ML-DD-RSH-CAM predicts that a tin-for-iron substitution (Sn_Fe) in cubic CrFeRuSi (space group F-43m) (remark: further charges may be stable) has an acceptor ionization energy (−1/0) of 0.69 eV.
ML-r2SCAN+rVV10 with HSE06 band edges predicts that monolayer PtSe2 on Y(10-10) (remark: this method failed a lab check) has an n-type barrier height of 1.47 eV.
ML-r2SCAN with HSE06 band edges predicts that a TiNi3/Si(100) Schottky junction (remark: this method failed a lab check) has an n-type barrier height of 0.48 eV.
ML-r2SCAN meta-GGA predicts that tetragonal DyCuAlGa2 (space group I4mm) has a bulk resistivity at room temperature of 14.1 μΩ cm.